Na2ZnIrF9 in P1 / ML-r2SCAN0 / electronic part of the relative permittivity (ε_el): 2.3
CuMo on amorphous Al2O3 / ML-r2SCAN meta-GGA (remark: a learned potential made the glass) / unrelaxed W_sep: 1.4 J/m²
a-Ga0.84La0.16O0.47N0.68 / ML-r2SCAN+rVV10 (remark: a learned potential made the glass) / E-modulus: 119 GPa
LaScO3 in R-3c, (10-14) facet / ML-r2SCAN meta-GGA / ionization potential: 6.1 eV
CuUO4 in P2_1/c / ML-r2SCAN meta-GGA / electronic part of the relative permittivity (ε_el): 5.7
CoZr31N32 in Pm-3m, (221) facet / ML-r2SCAN meta-GGA / work function Φ: 2.8 eV
monoclinic Ag2SiS3(10-1)/W(111) [Im-3m] interface / ML-r2SCAN+rVV10 (remark: this method failed a lab check) / work of separation per unit area: 2.7 J/m²
a-B21C13H58N8 (density 1.856 g/cm³) / ML-r2SCAN+rVV10 (remark: a learned potential made the glass) / E-modulus: 119 GPa
BaMo2O7 in P-1 / ML-HSE06 hybrid DFT / electronic part of the relative permittivity (ε_el): 3.7
Pm2Ni3OsSn4 in P-4m2, Ni_Os–Os_Ni double antisite, charge: 0 / ML-r2SCAN meta-GGA / defect formation energy E_form of a closely spaced antisite pair: 0.0 eV
Tl2PtSiS4 in I4/mcm / ML-r2SCAN+rVV10 / hole mass: 0.7 m_e
SrGa2O4 in P2_1/c, antisite Ga on the Sr sublattice (GaSr) / ML-DD-RSH-CAM (remark: further charges may be stable) / trap level E_t − E_v (+1/0): 4.5 eV